formula; symmetry; functional; result
Co5Au6; P-1, #2; ML-r2SCAN+rVV10; largest atomic moment 2.1 μB
Zn3Fe9Au19; Pna2_1, #33; ML-DFT (r2SCAN); spin polarisation of current 54 %
Na3ThBr7; Cm, #8; ML-r2SCAN shifted to the HSE06 gap; birefringence at long wavelengths 0.013
ErBiV2O8; I-4m2; ML-DFT (r2SCAN); elastic constant (C44) 48 GPa
Ca3MgSi3; Cmcm, #63; ML-DFT (r2SCAN); states at the Fermi level 0.23 per eV per atom
MgTi3Nb2ZnO13; P222, #16; ML-r2SCAN+U; bulk over shear modulus 2.3
Ba2ScGaO5; Imma, #74; ML-DFT (r2SCAN); total infrared intensity 7621 km/mol
TlGeSb; P-3m1, #164; ML-r2SCAN+rVV10; states at Fermi level 0.18 per eV per atom